Estimated by a model fitted to DFT

| Compound | Symmetry | Case | Theory | Result |
|---|---|---|---|---|
| monoclinic HfO2 | - | (Al_{Hf} + Sr_{Hf}) complex | ML-estimated HSE06 hybrid DFT | binding energy (positive if they attract) (Al_Hf(-1) + Sr_Hf(0) → Al_Hf–Sr_Hf(-1)) 1.77 eV |
| 2H-MoS2 | #194 | (Ti_{Mo} + Ti_{Mo}) complex | estimated HSE06 hybrid DFT | binding energy (positive if they attract) (between neutral defects) 0.12 eV |